These calculated values have been blurred a little, so none is exact.

In this work, the diffusional activation energy for migration of the Ga_{Nb}–V_{Nb} pair in Nb at the approximate r2SCAN meta-GGA level is about 3.1 eV.
System: O interstitial migration in Ge (charge state 0) (remark: At the highest saddle the closed shell isn't the lowest electronic state); functional: approximate r2SCAN meta-GGA; migration energy (Em) for three-dimensional transport: 1.9 eV.
For Ca interstitial migration in polar orthorhombic HfO2 (charge state +2) (remark: r2SCAN's barrier changed by +0.47 eV from the smaller supercell to the larger, so it may not be converged in the cell's size), approximate r2SCAN meta-GGA gives the energy barrier for migration along [0 0 1] as 2.3 eV.
The segregation energy from bulk Si0.75Ge0.25 that approximate HSE06 hybrid DFT assigns to Be_Ge or Be_Si at the interface between Si and the Si0.75Ge0.25(001) substrate (at a coverage of 1.66 × 10¹⁴ atoms cm⁻²) (remark: the alloy is an ordered stand-in) is about 0.0 eV.
Method: approximate HSE06 hybrid DFT; property: E_bind (neutral pair from neutral constituents, positive = bound); structure: a vacancy–Sn defect pair (V_{O}–Sn_{Ga}) in β-Ga2O3 (C2/m); value: about 0.4 eV.
Turning to a film of Sb2Te3(0001) on CaF2(111), the approximate r²SCAN+rVV10 with HSE06 band edges electron barrier from CaF2 into Sb2Te3 amounts to about -4.7 eV.
The hole barrier from BiTeBr into WS2 for monolayer WS2 stacked on monolayer BiTeBr (remark: this method failed a lab check: barrier for holes), according to approximate r²SCAN+rVV10 with HSE06 band edges, is -0.93 eV.
In this work, the metastable (2+/+) CTL below the CBM for a vacancy–Mg defect pair (V_{O}–Mg_{Hf}) in ferroelectric orthorhombic HfO2 (remark: the host may rearrange around Mg_Hf–v_O(+2)) at the approximate HSE06 hybrid DFT level is about 4.6 eV.
For an O–P defect pair (O_{i}–P_{Si}) in alpha-quartz SiO2 (P3221), the approximate r2SCAN meta-GGA E_bind (P_{Si} (q = +1) + O_{i} (q = -2) -> (P_{Si}–O_{i}) (q = -1), positive = bound) is about 2.53 eV.
With the approximate r2SCAN meta-GGA functional, the diffusional activation energy for migration of the Pt_{Nb}–V_{Nb} pair in Nb works out to 4.12 eV.
With approximate HSE06 hybrid DFT, the energy barrier for migration along [0 1 0] for F migration by the interstitial mechanism in ZrSiO4 (I41/amd, zircon-type, charge +1) (remark: At the highest saddle the closed shell isn't the lowest electronic state) is about 2.7 eV.
The per-defect segregation energy that approximate r²SCAN (Ansatz, relaxing) assigns to a (10-15) grain boundary in Ru with O in hole 1 is about -2.2 eV.
